Crystal, Space group, System, Method, Remark, Result
NiIrSb, P63/mmc, (0001)-oriented surface, ML-RPBE, -, adsorption energy of O by RPBE 1.45 eV
Y2Sc3Ge15Rh10, R-3m, -, ML-r2SCAN, -, shear modulus 58 GPa
ordered Cd0.875Zn0.125Te, F-43m, substitutional Al impurity at the Zn site (AlZn), ML-r²SCAN+rVV10 with HSE06 band edges, further charges may be stable, transition level above valence band (+1/0) 1.60 eV
OsInGa2, Pmn21, (210)-oriented surface, ML-r²SCAN+rVV10, -, surface energy 1.60 J/m²